CsKCl6 (P2/m) | ML-r2SCAN+rVV10 | B0 13.8 GPa